According to ML-r2SCAN, TlMn2O4 in P2_1/m has a modulus of rigidity of 29.2 GPa.
According to ML-r2SCAN, one germanium and one gallium atom with their lattice sites swapped in Ga5Ge3 in P6_3/mcm (charge: 0) has a site-exchange energy for two neighboring atoms of 0.36 eV.